{"compound": "monolayer MoSi2N4 supported on Pt3Sn(111)", "method": "ML-r²SCAN+rVV10", "unrelaxed work of separation [J/m²]": 0.47}
{"compound": "monolayer ZrS2 supported on TiN(100)", "method": "ML-r²SCAN+rVV10", "unrelaxed work of separation [J/m²]": 1.13}
{"compound": "monolayer PtSe2 on Cr(100)", "method": "ML-r²SCAN+rVV10", "unrelaxed work of separation [J/m²]": 4.15}
{"compound": "monolayer Sb2Te3 on Ca2N", "method": "ML-r²SCAN+rVV10", "unrelaxed work of separation [J/m²]": 2.02}
{"compound": "monolayer MoS2 on Cu3Au(111)", "method": "ML-r²SCAN+rVV10", "unrelaxed work of separation [J/m²]": 0.84}
{"compound": "monolayer GeS on Co(0001)", "method": "ML-r²SCAN+rVV10", "unrelaxed work of separation [J/m²]": 2.47}
{"compound": "monolayer WSSe (Se side down) on Au(110)", "method": "ML-r²SCAN+rVV10", "unrelaxed work of separation [J/m²]": 0.73}
{"compound": "monolayer InSe supported on Sb(0001)", "method": "ML-r²SCAN+rVV10", "unrelaxed work of separation [J/m²]": 0.23}